Machine-learning estimates, not calculations

| Crystal | Symmetry | Case | Theory | Remark | Result |
|---|---|---|---|---|---|
| zinc-blende SiGe | F-43m | Zn occupying one Si site directly beside Ru substituting for Ge, an ordered alloy | ML-estimated HSE06 | shallow levels aren't counted | 0/-1 level, VBM-referenced 1.02 eV |
| LiTaO3 | - | diffusing Zr interstitials in the +4 charge state, rhombohedral | surrogate r2SCAN | - | migration barrier 3.11 eV |
| 4H-SiC | - | 1NN complex of B on the C sublattice with substitutional F on the C site | ML-predicted HSE06 | shallow levels aren't counted | ε(+2/0) referenced to the valence band edge 1.41 eV |
| HfO2 | Pca21 | S_O-Sr_Hf complex | ML-estimated HSE06 | - | complex binding energy, S_O(-1) + Sr_Hf(-2) → S_O–Sr_Hf(-3) 0.2 eV |
| wurtzite GaN | P63mc | As_Ga substitutional defect and Cd occupying one Ga site side by side | estimated HSE06 | - | stabilization energy of the pair in As_Ga(+2) + Cd_Ga(-1) → As_Ga–Cd_Ga(+1) 1.11 eV |
| h-BN | P63/mmc | Ta on B's site next to interstitial Ni | ML-predicted HSE06 | - | binding energy (positive if they attract) (Ta_B(0) + Ni_i(0) → Ta_B–Ni_i(0)) 1.88 eV |
| SnO2 | P42/mnm | vacancy-mediated Br_O (V_O partner) in the +3 charge state, rutile | estimated HSE06 | - | migration enthalpy 2.21 eV |
| tetragonal SrTiO3 | - | Sr on the Ti site paired with interstitial Mn | surrogate HSE06 | - | binding energy of the pair in charge state +4 0.22 eV |